Approximate values from a learned model for materials that may not exist (not calculations):

ML-r²SCAN with HSE06's shift gives a-Si$_{0.83}$P$_{0.17}$O$_{2.085}$ (remark: a learned potential made the glass; this method failed a lab check) an estimated Tauc optical gap of 7.90 eV. ML-r²SCAN with HSE06's shift gives a-As$_{15}$Se$_{70}$Si$_{15}$ (remark: a learned potential made the glass; this method failed a lab check) an estimated Tauc optical gap of 1.83 eV. ML-r²SCAN with HSE06's shift predicts that a-Ti$_{0.69}$Hf$_{0.17}$Si$_{0.14}$O$_{2}$ (remark: a learned potential made the glass; this method failed a lab check) has an estimated Tauc optical gap of 4.16 eV. ML-r²SCAN with HSE06's shift gives a-Sn$_{0.85}$P$_{0.15}$O$_{2.075}$ (remark: a learned potential made the glass; this method failed a lab check) an estimated Tauc optical gap of 2.59 eV. ML-r²SCAN with HSE06's shift gives a-Ta$_{2}$O$_{5}$-Al$_{2}$O$_{3}$-ZrO$_{2}$-SiO$_{2}$ (28.1 mol% ZrO$_{2}$, 17.4 mol% Al$_{2}$O$_{3}$ and 6.6 mol% SiO$_{2}$, balance Ta$_{2}$O$_{5}$) (remark: a learned potential made the glass; this method failed a lab check) an estimated Tauc optical gap of 4.83 eV. ML-r²SCAN with HSE06's shift predicts that amorphous La72Si22Pd6 oxynitride with 53% N (remark: a learned potential made the glass; this method failed a lab check) has an estimated Tauc optical gap of 2.99 eV. ML-r²SCAN with HSE06's shift predicts that amorphous Ge58Co42 oxide (remark: a learned potential made the glass; this method failed a lab check) has an estimated Tauc optical gap of 4.24 eV. ML-r²SCAN with HSE06's shift gives a-Se$_{41}$Zr$_{59}$ (remark: a learned potential made the glass; this method failed a lab check) an estimated Tauc optical gap of 2.69 eV. ML-r²SCAN with HSE06's shift predicts that a-Hf$_{0.58}$Zr$_{0.42}$O$_{x}$N$_{y}$ (N/(N+O) = 0.5) (remark: a learned potential made the glass; this method failed a lab check) has an estimated Tauc optical gap of 3.07 eV. ML-r²SCAN with HSE06's shift gives amorphous Ge96Pb4 oxide (remark: a learned potential made the glass; this method failed a lab check) an estimated Tauc optical gap of 4.77 eV. ML-r²SCAN with HSE06's shift gives a-Ge$_{15}$P$_{10}$S$_{49}$Se$_{26}$ (remark: a learned potential made the glass; this method failed a lab check) an estimated Tauc optical gap of 2.14 eV. ML-r²SCAN with HSE06's shift predicts that a-CaO-Al$_{2}$O$_{3}$-Nb$_{2}$O$_{5}$-Ta$_{2}$O$_{5}$ (26.7 mol% Al$_{2}$O$_{3}$, 13.3 mol% Nb$_{2}$O$_{5}$ and 8.1 mol% Ta$_{2}$O$_{5}$, balance CaO) (remark: a learned potential made the glass; this method failed a lab check) has an estimated Tauc optical gap of 4.80 eV. ML-r²SCAN with HSE06's shift predicts that a-Si$_{0.63}$Ba$_{0.31}$Mg$_{0.06}$O$_{x}$N$_{y}$ (N/(N+O) = 0.59) (remark: a learned potential made the glass; this method failed a lab check) has an estimated Tauc optical gap of 4.01 eV. ML-r²SCAN with HSE06's shift gives a-Ge$_{7}$Sb$_{21}$Se$_{72}$ (remark: a learned potential made the glass; this method failed a lab check) an estimated Tauc optical gap of 1.29 eV. ML-r²SCAN with HSE06's shift predicts that amorphous Si31Se35Zn34 (remark: a learned potential made the glass; this method failed a lab check) has an estimated Tauc optical gap of 1.81 eV. ML-r²SCAN with HSE06's shift predicts that a-As$_{42}$Sb$_{11}$Sn$_{13}$Te$_{34}$ (remark: a learned potential made the glass; this method failed a lab check) has an estimated Tauc optical gap of 0.39 eV. ML-r²SCAN with HSE06's shift predicts that a-Hf$_{0.51}$La$_{0.49}$O$_{x}$N$_{y}$ (N/(N+O) = 0.5) (remark: a learned potential made the glass; this method failed a lab check) has an estimated Tauc optical gap of 3.08 eV. ML-r²SCAN with HSE06's shift predicts that a-As$_{6}$Nb$_{60}$Se$_{34}$ (remark: a learned potential made the glass; this method failed a lab check) has an estimated Tauc optical gap of 2.47 eV. ML-r²SCAN with HSE06's shift gives a-Ge$_{40}$Sb$_{36}$Se$_{24}$ (remark: a learned potential made the glass; this method failed a lab check) an estimated Tauc optical gap of 0.28 eV. ML-r²SCAN with HSE06's shift predicts that a-WO$_{3}$-In$_{2}$O$_{3}$-Ta$_{2}$O$_{5}$-SnO$_{2}$ (20.4 mol% In$_{2}$O$_{3}$, 15.6 mol% Ta$_{2}$O$_{5}$ and 15 mol% SnO$_{2}$, balance WO$_{3}$) (remark: a learned potential made the glass; this method failed a lab check) has an estimated Tauc optical gap of 4.07 eV. ML-r²SCAN with HSE06's shift gives a-Ge$_{6}$Hf$_{36}$S$_{3}$Se$_{55}$ (remark: a learned potential made the glass; this method failed a lab check) an estimated Tauc optical gap of 2.25 eV. ML-r²SCAN with HSE06's shift gives a-SiO$_{2}$-BaO-ZrO$_{2}$ (25 mol% BaO and 13 mol% ZrO$_{2}$, balance SiO$_{2}$) (remark: a learned potential made the glass; this method failed a lab check) an estimated Tauc optical gap of 5.88 eV. ML-r²SCAN with HSE06's shift gives amorphous HfO$_{2}$/Ta$_{2}$O$_{5}$-doped ZrO$_{2}$ (17 mol% HfO$_{2}$ and 6.4 mol% Ta$_{2}$O$_{5}$) (remark: a learned potential made the glass; this method failed a lab check) an estimated Tauc optical gap of 4.96 eV. ML-r²SCAN with HSE06's shift predicts that a-P$_{10}$S$_{5}$Si$_{34}$Te$_{51}$ (remark: a learned potential made the glass; this method failed a lab check) has an estimated Tauc optical gap of 1.14 eV.